These calculated values have been blurred a little, so none is exact

According to approximate HSE06, the Fe_Ga substitutional defect next to Li substituting for Ga in wurtzite GaN [P63mc] has a transition level below conduction band (+1/0) of 3.03 eV.

According to approximate HSE06, La on Zr's site next to W on Hf's site in HfZrO4 [Pc] (an ordered alloy) has a CBM-referenced depth of ε(-1/-2) of 0.12 eV.

According to approximate HSE06, a complex of the Al_Hf substitutional defect and Sr at a site normally held by Hf at nearest-neighbour separation in monoclinic HfO2 (remark: the host may rearrange around Al_Hf–Sr_Hf(0); the host may rearrange around Al_Hf–Sr_Hf(-1)) has an energy of the 0/-1 transition below the conduction band bottom of 4.99 eV.

At the approximate HSE06 level, hafnium substituting for aluminum paired with an aluminum vacancy in wurtzite AlN shows a +1/0 thermodynamic level below the CBM of 4.53 eV.

At the approximate HSE06 level, a nearest-neighbor pair of interstitial H and Ti in place of one Mg atom in rock-salt MgO shows a E_C − ε(+1/0) of 2.79 eV.

At the approximate HSE06 level, a nearest-neighbor pair of a missing carbon atom and a N_C substitution in beta-SiC shows a transition level below conduction band (+2/+1) of 0.77 eV.

According to approximate HSE06, a single Hf atom replacing La with a vacancy left by a missing La atom as its nearest neighbour in A-type La2O3 has a +1/0 transition level relative to the CBM (downward) of 4.74 eV.

According to approximate HSE06, the C-on-Si substitution and N at a site normally held by O on neighbouring sites in α-quartz SiO2 [P3221] (remark: C_Si–N_O(+2) has rearranged away from the named sites; the host may rearrange around C_Si–N_O(+1)) has a distance of the +2/+1 level below the conduction band of 7 eV.

At the approximate HSE06 level, a complex of Ga substituting for Ge and Si on the Ge site in rutile GeO2 shows a charge transition level (0/-1) below the conduction band minimum of 2.62 eV.

According to approximate HSE06, Mg on Zn's site next to a vacancy of Zn in zincite (ZnO) has a E_C − ε(-1/-2) of 1.15 eV.

At the approximate HSE06 level, the C_O-Zr_Al pair in sapphire (Al2O3) (remark: C_O–Zr_Al(+7) has rearranged away from the named sites; C_O–Zr_Al(+7) may not be converged; C_O–Zr_Al(+5) may not be converged; the host may rearrange around C_O–Zr_Al(+5); the host may rearrange around C_O–Zr_Al(+7)) shows a distance of the +7/+5 level below the conduction band of 8.07 eV.

According to approximate HSE06, the Ti_Zr-F_i pair in monoclinic ZrO2 (remark: the host may rearrange around Ti_Zr–F_i(0); Ti_Zr–F_i can rearrange into a lower defect) has an energy of the 0/-1 transition below the conduction band bottom of 4.64 eV.